# Machine-learning estimates for possibly hypothetical materials (not calculations)

Calculations on melt-quenched amorphous As–Sb–Se (33 at.% As, 9 at.% Sb and 58 at.% Se) with ML-r2SCAN+D3 (remark: a learned potential made the glass) yield a formation energy of -0.05 eV/atom.
With ML-r2SCAN meta-GGA, we obtain for melt-quenched amorphous Al0.51Ta0.43Ga0.06Ox (remark: a learned potential made the glass) a formation energy of -2.99 eV/atom.
With ML-r2SCAN meta-GGA, we obtain for melt-quenched amorphous Si0.57Al0.39Mg0.04Ox (remark: a learned potential made the glass) a formation energy of -2.97 eV/atom.
Calculations on melt-quenched amorphous Ga–Ge–Sb–Se–S (9 at.% Ga, 25 at.% Ge, 12 at.% Sb, 10 at.% Se and 44 at.% S) with ML-r2SCAN+D3 (remark: a learned potential made the glass) yield a formation energy of -0.27 eV/atom.
Calculations on melt-quenched amorphous Ga–As–Se (13 at.% Ga, 48 at.% As and 39 at.% Se) with ML-r2SCAN+D3 (remark: a learned potential made the glass) yield a formation energy of -0.13 eV/atom.
With ML-r2SCAN meta-GGA, we obtain for melt-quenched amorphous Sr-Si-Ta-O-N (cation ratio Sr:Si:Ta = 59:31:10, N/(N+O) = 0.15) (remark: a learned potential made the glass) a formation energy of -2.88 eV/atom.
With ML-r2SCAN meta-GGA, we obtain for amorphous Al51Si49 oxynitride with 19% N (remark: a learned potential made the glass) a formation energy of -2.60 eV/atom.
With ML-r2SCAN+D3, we obtain for amorphous Sb17Si15S39Te29 (remark: a learned potential made the glass) a formation energy of -0.29 eV/atom.
Calculations on melt-quenched amorphous Sc–Si (29 at.% Sc and 71 at.% Si) with ML-r2SCAN+D3 (remark: a learned potential made the glass) yield a formation energy of -1.27 eV/atom.
Calculations on melt-quenched amorphous Ge–As–Se (21 at.% Ge, 41 at.% As and 38 at.% Se) with ML-r2SCAN+D3 (remark: a learned potential made the glass) yield a formation energy of -0.03 eV/atom.
Calculations on melt-quenched amorphous Ge–As–Sb–Te–Se (10 at.% Ge, 23 at.% As, 11 at.% Sb, 45 at.% Te and 11 at.% Se) with ML-r2SCAN+D3 (remark: a learned potential made the glass) yield a formation energy of 0.04 eV/atom.
Calculations on amorphous Ge20O80 with ML-r2SCAN+D3 (remark: a learned potential made the glass) yield a formation energy of -2.09 eV/atom.
With ML-r2SCAN+D3, we obtain for amorphous In8Si4Se70S18 (remark: a learned potential made the glass) a formation energy of -0.08 eV/atom.
With ML-r2SCAN meta-GGA, we obtain for melt-quenched amorphous Si-Al-Ti-O-N (cation ratio Si:Al:Ti = 66:26:8, N/(N+O) = 0.11) (remark: a learned potential made the glass) a formation energy of -2.73 eV/atom.
Calculations on melt-quenched amorphous Si-Mg-O-N (cation ratio Si:Mg = 66:34, N/(N+O) = 0.09) with ML-r2SCAN meta-GGA (remark: a learned potential made the glass) yield a formation energy of -2.72 eV/atom.
With ML-r2SCAN meta-GGA, we obtain for melt-quenched amorphous Si-Mg-O-N (cation ratio Si:Mg = 69:31, N/(N+O) = 0.32) (remark: a learned potential made the glass) a formation energy of -2.26 eV/atom.
With ML-r2SCAN+D3, we obtain for amorphous Ge30Sb14Si11Se45 (remark: a learned potential made the glass) a formation energy of -0.12 eV/atom.
Calculations on melt-quenched amorphous germanium-tellurium (25 at.% Ge and 75 at.% Te) with ML-r2SCAN+D3 (remark: a learned potential made the glass) yield a formation energy of 0.08 eV/atom.
With ML-r2SCAN meta-GGA, we obtain for melt-quenched amorphous Al-Y-Sr-O-N (cation ratio Al:Y:Sr = 58:28:14, N/(N+O) = 0.34) (remark: a learned potential made the glass) a formation energy of -2.60 eV/atom.
With ML-r2SCAN meta-GGA, we obtain for amorphous La52As42Ti6 oxide (remark: a learned potential made the glass) a formation energy of -2.95 eV/atom.
With ML-r2SCAN meta-GGA, we obtain for melt-quenched amorphous Si-Mg-Ti-O-N (cation ratio Si:Mg:Ti = 62:26:12, N/(N+O) = 0.36) (remark: a learned potential made the glass) a formation energy of -2.23 eV/atom.
Calculations on amorphous Ge36Mg8Sb9Se37Te10 with ML-r2SCAN+D3 (remark: a learned potential made the glass) yield a formation energy of -0.20 eV/atom.
With ML-r2SCAN meta-GGA, we obtain for amorphous Se75La25 oxynitride with 38% N (remark: a learned potential made the glass) a formation energy of -1.49 eV/atom.
Calculations on amorphous Si67Ti17Ta13Sr3 oxide with ML-r2SCAN meta-GGA (remark: a learned potential made the glass) yield a formation energy of -2.97 eV/atom.